Surrogate-model predictions

[ML-HSE06] θ-Al2O3, Cl on O's site next to interstitial O: energy lowering upon pairing, Cl_O(+1) + O_i(0) → Cl_O–O_i(+1) = 0.26 eV
[ML-estimated HSE06] rock-salt MgO, nearest-neighbor pair of a V_Mg vacancy and In on the Mg site: binding energy of the complex formed via In_Mg(+1) + v_Mg(+1) → In_Mg–v_Mg(+2) = -0.09 eV